Estimated by a model fitted to DFT

tetragonal HfSiO4 in I41/amd, W interstitial migration, zircon-type, q = +3 by ML-estimated DFT-r2SCAN → migration barrier 1.46 eV